Mo3Ge on In2AsP(001); ML-r²SCAN; γ_int: 1.05 J m⁻²
InAlP₂(001) contacted by ScP; ML-r²SCAN; γ_int: 0.63 J m⁻²
InGaAs₂(001) contacted by Zr₅Te₄; ML-r²SCAN; γ_int: 0.06 J m⁻²
V3Si on CdTe(001); ML-r²SCAN; γ_int: 1.14 J m⁻²
CdZnTe₂(001) contacted by HfNi₂Si₂; ML-r²SCAN; γ_int: 1.10 J m⁻²
V2C on CdSe(0001); ML-r²SCAN; γ_int: 0.96 J m⁻²
N-terminated diamond(001) contacted by HfGe₂; ML-r²SCAN; γ_int: 1.68 J m⁻²
Zr2Si on diamond(001); ML-r²SCAN; γ_int: 3.57 J m⁻²
ZnO(101̄0) contacted by NbNi₃; ML-r²SCAN; γ_int: 1.14 J m⁻²
GaN(0001) contacted by PdCoO₂; ML-r²SCAN; γ_int: -1.58 J m⁻²
GaN(0001) contacted by Ta₂Se; ML-r²SCAN; γ_int: 0.62 J m⁻²
AlAs(110) contacted by TaCr₂; ML-r²SCAN; γ_int: 1.35 J m⁻²
Ga₂AsSb(001) contacted by Ti₃AlC₂; ML-r²SCAN; γ_int: -0.70 J m⁻²
GaAs(110) contacted by YIr₂; ML-r²SCAN; γ_int: 0.42 J m⁻²
diamond(111) contacted by Zr₃Au; ML-r²SCAN; γ_int: 2.51 J m⁻²
6H-SiC(0001̄) contacted by TiAl; ML-r²SCAN; γ_int: 0.66 J m⁻²
GaP(110) contacted by ScIr; ML-r²SCAN; γ_int: 0.48 J m⁻²
ZnS(001) contacted by TiIr; ML-r²SCAN; γ_int: 0.40 J m⁻²
6H-SiC(0001̄) contacted by PtSn; ML-r²SCAN; γ_int: 1.33 J m⁻²
Zr2Ag on InAlAs2(001); ML-r²SCAN; γ_int: -0.71 J m⁻²
β-Ga₂O₃(010) contacted by LaCu₂; ML-r²SCAN; γ_int: -1.73 J m⁻²
CdS(0001) contacted by Pt₅Ga₃; ML-r²SCAN; γ_int: 0.79 J m⁻²
ScPt3 on SiGe(110); ML-r²SCAN; γ_int: -0.07 J m⁻²
AlN(0001) contacted by NbZn₃; ML-r²SCAN; γ_int: 1.97 J m⁻²